ML estimates for materials that may not exist

Q: What does ML-r²SCAN give for a (102)-oriented Bi2 Br1 O4 Yb1 surface (No. 123) (from the bulk band edges)?
A: The ionisation energy is 5.8 eV.

Task: estimate the ML-r²SCAN result for the (21-34) surface of ZnP2N4 (R-3) (from the bulk band edges).
Answer: ionisation energy 6.7 eV

Q: What does ML-HSE give for the (110) surface of LiCl (P4/mmm) (from the bulk band edges)?
A: The ionisation energy is 8.0 eV.

Q: What does ML-HSE give for the (10-12) surface plane of Bi2O3 (bismuth oxide) (No. 152) (from the bulk band edges)?
A: The ionisation energy is 5.8 eV.

Q: What does ML-HSE give for a (10-1)-oriented Cu1 H6 N8 O4 Zr6 surface (No. 14) (from the bulk band edges)?
A: The ionisation energy is 5.2 eV.

Task: estimate the ML-r²SCAN+rVV10 result for the (01-1) surface plane of H5As3O10 (triarsenic acid) (No. 2) (from the bulk band edges).
Answer: ionisation energy 8.0 eV

Task: estimate the ML-HSE result for a (100)-oriented C7H8N6O2S surface (No. 2) (from the bulk band edges).
Answer: ionisation energy 6.3 eV

Task: estimate the ML-r²SCAN result for the (10-11) surface of CuFeO2 (P63/mmc) (from the bulk band edges).
Answer: ionisation energy 4.5 eV

Q: What does ML-HSE give for the (001) surface plane of SrGeF6 (strontium hexafluorogermanate) (No. 12) (from the bulk band edges)?
A: The ionisation energy is 10.4 eV.

Q: What does ML-HSE give for a (001)-oriented Mg2 S1 Te1 surface (No. 122) (from the bulk band edges)?
A: The ionisation energy is 6.8 eV.

Q: What does ML-r²SCAN give for a (001)-oriented Ag2 Al1 Ga1 O4 surface (No. 11) (from the bulk band edges)?
A: The ionisation energy is 4.3 eV.

Q: What does ML-HSE give for the (111) surface plane of LuTaO4 (lutetium tantalate) (No. 13) (from the bulk band edges)?
A: The ionisation energy is 8.4 eV.